Estimates, from a fitted model

compound | ML-estimated melting point [K]
Tl3EuCl6 750
Nd26In9Rh8 1107
In9Mn8Ce26 1080
PrCs3Br6 1035
HgGd2Rb6I14 811
K3AlH6 804
MnZr2 1458
Co4Mn 1645
Ta2S5 1428
RuDyB2 2293
TeBr2 495
KTl 659
LaK3Br6 895
Sb8S3 835
Tb4O 1842
NbGd3O7 2280
Mg9Ru8Pr26 942
Cd2Ca 972
CuBaO2 [Pnma, no. 62] 1672
CdBaO3 1427
NiTiF [F-43m, no. 216] 1504
CoSr2Ge 1178
KBO3 769
DyLaS3 1945
In9Fe8Ho26 1223
VSiPd 1674
NaAl0.7B0.3H4 594
Al5S3 1241
Li3Al3In8Bi4S24 1132
P2S3 576
AgMnAs [Pnma, no. 62] 1163
HfRu2 2343